Output of a DFT surrogate for possibly hypothetical materials (not calculations).

When RbPd2F5 in No. 1 is calculated with ML-r2SCAN, the predicted bandgap is 1.00 eV.
When the ScPt/AlSb(001) interface is calculated with ML-r2SCAN with HSE06 band edges (remark: this method failed a lab check), the electron barrier height is 0.80 eV.